A fitted model's guesses for materials that may not exist (not calculations)

ML-r2SCAN run on Bi2RbMn(101) (space group P21/m) finished: work function = 3.22 eV
ML-HSE06 with spin–orbit coupling run on In0.25Ga0.75As–In0.25Al0.0625Ga0.6875P heterointerface on a (001) GaP substrate (remark: this method failed a lab check) finished: hole barrier from the first layer into the second = 0.74 eV
ML-r2SCAN run on melt-quenched amorphous Ge0.16Si0.07Te0.04Se0.73 (remark: a learned potential made the glass) finished: static dielectric constant = 7.8
ML-r2SCAN run on Ba2PtSe (space group R-3m) finished: mean lattice thermal conductivity with one isotope of each element at 300 K by the Boltzmann equation in r2SCAN = 2.54 W/(m K)
ML-r2SCAN run on Li2SiSe3 (space group Cc), (010) surface, from the bulk band edges finished: ionization energy = 6.09 eV
ML-r2SCAN+rVV10 run on KAg2NbS4 (space group Ama2) finished: predicted band gap = 1.92 eV
ML-r2SCAN+rVV10 run on amorphous Si7In6Te61Se26 (remark: a learned potential made the glass) finished: density = 5.20 g/cm³
ML-r2SCAN run on amorphous SiO2/HfO2 with an oxide layer of 50% Tm and 50% Sr (remark: a learned potential made the glass; this method failed a lab check; the HfO2 is largely crystalline) finished: threshold shift = -0.763 V
ML-r2SCAN and r2SCAN+rVV10 run on ZrTe2Br5 (space group C2/m) finished: static dielectric constant = 10.2
ML-r2SCAN+rVV10 run on melt-quenched amorphous SiLaBOxNy (Si:La:B = 68:26:6, O:N = 50:50) (remark: a learned potential made the glass) finished: density = 3.93 g/cm³
ML-r2SCAN+rVV10 with HSE06 band edges run on HfW2(100) (Fd-3m) deposited on CaMg2Bi2(0001) (P-3m1) (remark: this method failed a lab check) finished: electron barrier = 0.42 eV
ML-r2SCAN+rVV10 with HSE06 band edges run on Fm-3m BaF2(111) on P63mc AlN(11-20) finished: valence offset (film less substrate) = -4.05 eV
ML-HSE06 with spin–orbit coupling run on Si0.40625Ge0.59375–Si0.78125Ge0.21875 heterointerface on a (110) In0.5Al0.5As substrate (remark: this method failed a lab check) finished: hole barrier from the first layer into the second = 0.21 eV
ML-HSE06 run on MgZnSbF (space group P4/nmm), (101) surface, from the bulk band edges finished: ionization energy = 4.16 eV
ML-DD-RSH-CAM run on YbF3 (space group P63/m), Au on Yb's site (remark: further charges may be stable) finished: transition level above valence band (0/-1) = 5.73 eV
ML-RPBE run on Mn3N2(01-15) (space group R-3m) finished: adsorption energy of H by RPBE = -0.36 eV
ML-r2SCAN run on melt-quenched amorphous SiTiOxNy (Si:Ti = 94:6, O:N = 84:16) (remark: a learned potential made the glass) finished: formation energy = -2.57 eV/atom
ML-r2SCAN+U run on MgPbF6 (space group P-1), at 300 K finished: isotopically pure lattice thermal conductivity = 3.9 W/(m K)
ML-r2SCAN+rVV10 run on melt-quenched amorphous Ni0.49H0.51 (mass density 2.229 g cm⁻³) (remark: a learned potential made the glass) finished: formation energy = 0.12 eV/atom
ML-r2SCAN+rVV10 run on Sr3WS3O3 (space group R3) finished: predicted band gap = 2.20 eV
ML-HSE06 run on RhTiCl7 (space group Pnnn) finished: predicted band gap = 2.80 eV
ML-r2SCAN+rVV10 run on Sc7SbS5 (space group Cmcm) finished: formation energy = -1.87 eV/atom
ML-HSE06 run on Sr2Hf7O16 (space group R-3) finished: predicted band gap = 6.11 eV
ML-r2SCAN run on BaRuCoTi2 (space group I-4m2) finished: shear modulus = 23.4 GPa
ML-r2SCAN+rVV10 with HSE06 band edges run on Fm-3m TbAs(100) on Pnma PrScO3(101) (remark: this method failed a lab check; 4f levels left out) finished: electron barrier = 2.43 eV
ML-GW (G0W0 from r2SCAN) run on CuAsF5 (space group P21/m) finished: predicted band gap = 4.75 eV
ML-r2SCAN run on crystalline W3TiN4/a-HfSiO4 stack, interfacial oxygen 7 nm⁻² (remark: a learned potential made the glass; this method failed a lab check) finished: effective work function = 5.61 eV
ML-r2SCAN run on amorphous SiO2/HfO2 with an oxide layer of 50% Sr and 50% In (remark: a learned potential made the glass; this method failed a lab check; the HfO2 is largely crystalline) finished: threshold shift = -0.777 V
ML-r2SCAN+rVV10 run on KZnAuS2 (space group P2/c) finished: hole mass = 0.72 m_e
ML-r2SCAN+rVV10 run on Ti(10-11)/HfSe2 monolayer contact finished: unrelaxed work of separation = 2.43 J/m²
ML-r2SCAN run on Y2TeSe2 (space group Immm) finished: predicted band gap = 1.76 eV
ML-r2SCAN+U run on TlAgFeSi4O10 (space group P-1) finished: shear modulus = 24.9 GPa